## rhombohedral BaP2TeS8 (space group R-3, #148)
ML-r2SCAN+rVV10 results
vib. free energy (298 K): -8 meV per atom

## tetragonal ordered Cu2Cd0.5Mg0.5SnS4 (space group P-42m, #111)
ML-DFT-r2SCAN results
vib. free energy (298 K): -16 meV per atom

## Co8CuS8 (space group I4mm)
ML-DFT-r2SCAN results
vib. free energy (298 K): 13 meV per atom

## triclinic Sr3Ga3Ti2SbO14 (space group P-1, #2)
ML-DFT-r2SCAN results
vib. free energy (298 K): 37 meV per atom